Zn2Si9S20 (I-42m), temperature: 300 by ML-r²SCAN -> directionally averaged lattice thermal conductivity κ_l at 300 K for a monoisotopic composition (Peierls–Boltzmann equation, r2SCAN) 2.24 W/mK
Zr2Ga/β-Ga2O3(-201) interface by ML-r2SCAN with HSE06 band edges (remark: this method failed a lab check) -> Schottky barrier height for electrons -0.24 eV
amorphous As15Ge19Te66 by ML-r2SCAN+rVV10 (remark: a learned potential made the glass) -> density 5.36 g/cm3
amorphous Tb2O3 on InGaSb2 by ML-r2SCAN with hybrid band edges (remark: a learned potential made the glass; this method failed a lab check; 4f levels left out) -> electron barrier from InGaSb2 into Tb2O3 2.53 eV
a-Si0.6Nb0.4O2.2/GaN by ML-r2SCAN with hybrid band edges (remark: a learned potential made the glass; this method failed a lab check) -> electron barrier from GaN into Si0.6Nb0.4O2.2 1.58 eV
Ti2TaB (Cmcm) by ML-GGA-PBEsol -> electron-phonon resistivity at 300 K 46.4 micro-ohm cm
Ti2OsIr2Ge2 (R3m) by ML-r²SCAN -> hole effective mass m_p* 0.47 mₑ
Sc3AuMg8 (R3m) by ML-r²SCAN -> plasma frequency 3.27 eV